Neural-network predictions (not simulated directly):

compound	theory	remark	work of separation per unit area [J/m^2]
I4/mmm Ba2ZrS4(001) on P42/mnm GeO2(101)	ML-r²SCAN+rVV10	this method failed a lab check	0.91
P4₂/mnm TaO₂(110) on Fm-3m HfO₂(111)	ML-r²SCAN+rVV10	this method failed a lab check	1.66
Fm-3m Ni(111) on Fm-3m Rb2Te(111)	ML-r²SCAN+rVV10	this method failed a lab check	0.67
P6/mmm HfB₂(10-11) on Amm2 BaTiO₃(010)	ML-r²SCAN+rVV10	this method failed a lab check	1.73